ML estimates for possibly hypothetical materials

Calculations on Na3LaY2S6 (C2/m) with ML-r2SCAN+rVV10 yield an effective mass of holes of 1.30 m₀.

Calculations on a native O interstitial in GaHf2SbO8 (Immm) with ML-HSE06 hybrid DFT (remark: further charges may be stable) yield an E(+/0) - E_VBM of 0.85 eV.

With ML-r2SCAN meta-GGA, we obtain for Pb3TiO6 (Cmc21) an electron band mass of 1.11 m₀.

With ML-r2SCAN+U+rVV10, we obtain for In10S11 (C2) a shear modulus of 17.4 GPa.